compound  symmetry  case  theory  remark  result
a-Zr0.52Bi0.25Pb0.17Ti0.06O1.705  -  -  ML-r2SCAN+rVV10  a learned potential made the glass  density 6.66 g/cm3
ZnCoO(PO4)  P-1  -  ML-r2SCAN+U  -  valence-band hole effective mass 2.88 m_e
cubic W2Ru6B(110) slab  No. 225  -  ML-r2SCAN  -  vacuum work function 4.48 eV
In0.125Al0.6875Ga0.1875As/AlAs on In0.3125Al0.6875P(001)  -  -  ML-HSE06 + spin-orbit coupling  this method failed a lab check  band offset VBM(first layer) − VBM(second layer) 0.25 eV
K0.5Ag0.5TaO3/PbTiO3 heterojunction grown on KTaO3(001)  -  -  an ML model of a dielectric-dependent hybrid + spin-orbit coupling  this method failed a lab check  band offset CBM(second layer) − CBM(first layer) -0.26 eV
orthorhombic Ti3CTe  No. 63  -  ML-r2SCAN  -  predicted band gap 0.00 eV
Cu2CdSnTe4(001) (I-42m)/LaP(100) (Fm-3m)  -  -  ML-r2SCAN+rVV10 with HSE06 band edges  -  band offset VBM(film) − VBM(substrate) -0.08 eV
trigonal Nb3Ag5  No. 162  -  ML-r2SCAN, from the Fermi surface  -  average plasma frequency ωp 4.39 eV
orthorhombic ThOs4P4  No. 25  -  ML-HSE06  -  predicted band gap 0.00 eV
orthorhombic MgScGe3  No. 59  -  ML-r2SCAN  -  predicted band gap 0.00 eV
P42/nmc HfO2(100) on P63/mmc TlInS2(0001)  -  -  ML-r2SCAN+rVV10  this method failed a lab check  work of separation W_sep 0.47 J/m2
monoclinic Ag10H10Cl4As4Zn  No. 15  -  ML-r2SCAN+rVV10  -  valence-band hole effective mass 1.24 m_e
hexagonal WO2 (tungsten(IV) oxide)  No. 194  S_O  ML-HSE06  further charges may be stable  acceptor ionization energy (0/1−) 2.16 eV
cubic Ge3N4 (germanium(IV) nitride)  No. 215  -  ML-r2SCAN  -  static dielectric constant 10.6
a-Hf0.48W0.35Mg0.17O2.18  -  -  ML-r2SCAN+rVV10  a learned potential made the glass  density 7.14 g/cm3
trigonal BaGe4O9 (barium tetragermanate)  No. 150  (0001) surface plane  ML-r2SCAN  -  surface energy per unit area 1.15 J/m2